Output of a DFT surrogate for real and hypothetical materials (not calculations):

| Crystal | Method | Remark | Hole barrier from the first layer into the second [eV] |
|---|---|---|---|
| Sr0.5Pb0.5TiO3/BaTiO3 on CaZr0.5Ge0.5O3(001) | an ML model of a dielectric-dependent hybrid+SOC | this method failed a lab check | 0.91 |